Approximate values from a learned model for possibly hypothetical materials.

ML-r²SCAN and r²SCAN+rVV10 predicts that calcium hydroxychloride (Pnma, no. 62) has an α_e of 5.41 Å³ per formula unit.
ML-hybrid DFT (HSE06) predicts that In2Zn5Se8 (R3, no. 146) has an α_e of 55.6 Å³ per formula unit.
ML-r²SCAN and r²SCAN+rVV10 predicts that AlLaTe8As4 (Pmm2, no. 25) has an α_e of 85 Å³ per formula unit.
ML-hybrid DFT (HSE06) predicts that Ca4CoTc2O12 (R-3m) has an α_e of 32.4 Å³ per formula unit.